# Output of a DFT surrogate for materials that may not exist (not first-principles results)

(110) InAl3N4 surface [No. 221]
functional: ML-r²SCAN
surface energy: 1.12 J/m2

Cu18Sn2Ge3W9O4 [P-1]
functional: ML-r²SCAN
shear modulus: 62 GPa